Calculated results with some random noise added

| crystal | symmetry | system | theory | remark | result |
|---|---|---|---|---|---|
| alpha-Al2O3 | R-3c | La on Al's site next to a vacancy of O | approximate HSE06 | - | E_B (neutral) 1.35 eV |
| HfZrO4 | Pc | nearest-neighbor pair of a Ta_Hf substitution and gallium in place of one hafnium atom, an ordered alloy | approximate HSE06 | - | binding energy (positive if they attract) (Ga_Hf(0) + Ta_Hf(+1) → Ga_Hf–Ta_Hf(+1)) -0.1 eV |
| bixbyite Sc2O3 | - | nearest-neighbour configuration of N on the O sublattice and an interstitial H atom | approximate HSE06 | - | charge-conserving binding energy for N_O(-1) + H_i(-1) → N_O–H_i(-2) 0.04 eV |
| hexagonal La2O3 | P-3m1 | Al on the La sublattice as a nearest neighbour of substitutional Sr on the La site | approximate HSE06 | - | energy lowering upon pairing, Al_La(0) + Sr_La(-1) → Al_La–Sr_La(-1) 0.31 eV |
| wurtzite AlN | P63mc | Ca_Al-Sc_Al pair | approximate HSE06 | - | pair binding energy (Ca_Al(-1) + Sc_Al(0) → Ca_Al–Sc_Al(-1)) -0.15 eV |
| monoclinic ZrO2 | P21/c | first-neighbour pair formed by Si occupying one Zr site and Mg on the Zr sublattice | approximate HSE06 | some electrons of Mg_Zr–Si_Zr(-3) may be the host's own; some electrons of Si_Zr(-2) may be the host's own | binding energy when E_F lies at the conduction band's bottom -0.04 eV |
| wurtzite GaN | - | Al_Ga-Ga_i complex | approximate HSE06 | Al_Ga–Ga_i(+3) has rearranged away from the named sites | binding energy (attraction positive) for Al_Ga(0) + Ga_i(+3) → Al_Ga–Ga_i(+3) 0.65 eV |
| monoclinic HfO2 | - | nearest-neighbour configuration of one N atom in place of a host O atom and a single O vacancy | approximate HSE06 | - | E_B (neutral) 3.26 eV |